Machine-learning estimates, not calculations

Calculations on Sc(0001) on NbB(010) (CrB structure) with ML-predicted r2SCAN+rVV10 (remark: this method has passed no lab check, and failed one on pairs that react) yield a work of separation (WoS) of 3.85 J m⁻². Calculations on bcc Cs(110)/cubic BN(100) with ML-predicted r2SCAN+rVV10 (remark: this method failed a lab check: work of separation) yield a work of interfacial separation of 1.84 J m⁻². With ML-predicted r2SCAN+rVV10, we obtain for tetragonal CrO₂(110)/trigonal Ag₂F(01-11) a work of interfacial separation of 1.88 J m⁻². Calculations on cubic ZrIr₃(110)/cubic SrTiO₃(100) with ML-predicted r2SCAN+rVV10 (remark: this method failed a lab check: work of separation) yield a work of interfacial separation of 2.21 J m⁻². Calculations on the Ta-terminated Ta₂N(10−11) (ε-Fe2N type)/Mg(0001) interface with ML-predicted r2SCAN+rVV10 (remark: this method has passed no lab check, and failed one on pairs that react) yield a work of separation (WoS) of 2.84 J m⁻². Calculations on C40 NbGe₂(10-11)/hexagonal NiSb(10-10) with ML-predicted r2SCAN+rVV10 yield a work of interfacial separation of 1.93 J m⁻². With ML-predicted r2SCAN+rVV10, we obtain for orthorhombic W₂C(010)/α-Ti₃AlC₂(0001) a work of interfacial separation of 5.03 J m⁻². With ML-predicted r2SCAN+rVV10, we obtain for bcc Na(100)/cubic CrN(100) (remark: this method failed a lab check: work of separation) a work of interfacial separation of 0.97 J m⁻². Calculations on tetragonal SrS₂(112)/orthorhombic NiFe₂O₄(100) [spinel (110)] with ML-predicted r2SCAN+rVV10 yield a work of interfacial separation of 1.28 J m⁻². With ML-predicted r2SCAN+rVV10, we obtain for the Ta-terminated TaN(0001) (ε-TaN structure)/Ga(010) interface (remark: this method has passed no lab check, and failed one on pairs that react) a work of separation (WoS) of 4.15 J m⁻². With ML-predicted r2SCAN+rVV10, we obtain for the TiSi₂(111) (C49 structure)/Pt(001) interface (remark: this method has passed no lab check, and failed one on pairs that react) a work of separation (WoS) of 4.58 J m⁻². Calculations on Immm Sr2PdO3(001) on P-3m1 Pr2O3(0001) with ML-predicted r2SCAN+rVV10 yield a work of interfacial separation of 1.16 J m⁻².